Surrogate-model predictions

## LiNb₂S₄ in F4̄3m
ML-r²SCAN results
lateral contraction ratio ν: 0.319